According to ML-HSE06 + spin-orbit coupling, In0.3125Ga0.6875P/In0.5625Al0.125Ga0.3125P on GaAs(001) (remark: this method failed a lab check) has a ΔEc (In0.5625Al0.125Ga0.3125P relative to In0.3125Ga0.6875P) of -0.06 eV.
At the ML-HSE06 + spin-orbit coupling level, In0.125Al0.875N/ZnO on AlN(0001) (remark: this method failed a lab check) shows a ΔEc (ZnO relative to In0.125Al0.875N) of -1.02 eV.
According to ML-HSE06 + spin-orbit coupling, the In0.4375Ga0.5625P/AlAs0.3125P0.6875 heterojunction on GaP(001) (remark: this method failed a lab check) has a ΔEc (AlAs0.3125P0.6875 relative to In0.4375Ga0.5625P) of -0.44 eV.
According to ML-HSE06 + spin-orbit coupling, the In0.375Ga0.625As/Si heterojunction on GaAs(001) (remark: this method failed a lab check) has a ΔEc (Si relative to In0.375Ga0.625As) of -0.28 eV.
At the ML-HSE06 + spin-orbit coupling level, the Si0.15625Ge0.84375/Si0.8125Ge0.1875 heterojunction on Si0.5Ge0.5(110) (remark: this method failed a lab check) shows a ΔEc (Si0.8125Ge0.1875 relative to Si0.15625Ge0.84375) of -0.29 eV.
At the ML-HSE06 + spin-orbit coupling level, the Al0.25Ga0.75As/Al0.4375Ga0.5625As heterojunction on GaAs(001) (remark: this method failed a lab check) shows a ΔEc (Al0.4375Ga0.5625As relative to Al0.25Ga0.75As) of 0.18 eV.
According to ML-HSE06 + spin-orbit coupling, the In0.4375Ga0.5625As/In0.5Al0.3125Ga0.1875As heterojunction on ZnTe(001) (remark: this method failed a lab check) has a ΔEc (In0.5Al0.3125Ga0.1875As relative to In0.4375Ga0.5625As) of 0.32 eV.
At the ML-HSE06 + spin-orbit coupling level, the AlAs0.4375P0.5625/GaAs0.8125P0.1875 heterojunction on GaAs(001) (remark: this method failed a lab check) shows a ΔEc (GaAs0.8125P0.1875 relative to AlAs0.4375P0.5625) of 0.27 eV.
According to ML-HSE06 + spin-orbit coupling, the Cd0.25Mg0.75Se/Cd0.8125Mg0.1875S heterojunction on Hg0.25Mg0.75Se(001) (remark: this method failed a lab check) has a ΔEc (Cd0.8125Mg0.1875S relative to Cd0.25Mg0.75Se) of -0.59 eV.
At the ML-HSE06 + spin-orbit coupling level, the AlAs0.375P0.625/In0.4375Al0.3125Ga0.25As heterojunction on GaAs0.625Sb0.375(001) (remark: this method failed a lab check) shows a ΔEc (In0.4375Al0.3125Ga0.25As relative to AlAs0.375P0.625) of 0.03 eV.
According to ML-HSE06 + spin-orbit coupling, the Ge/Zn0.6875Cd0.3125Se0.8125Te0.1875 heterojunction on InP(001) (remark: this method failed a lab check) has a ΔEc (Zn0.6875Cd0.3125Se0.8125Te0.1875 relative to Ge) of 0.24 eV.
According to ML-HSE06 + spin-orbit coupling, In0.375Al0.625Sb/In0.5625Ga0.4375As0.3125Sb0.6875 on In0.25Al0.75Sb(001) (remark: this method failed a lab check) has a ΔEc (In0.5625Ga0.4375As0.3125Sb0.6875 relative to In0.375Al0.625Sb) of -1.04 eV.